{"formula": "trigonal Ru6Ga5Ge", "sg": "P-3m1, no. 164", "xc": "ML-r2SCAN", "reflectance (633 nm) [%]": 28.6}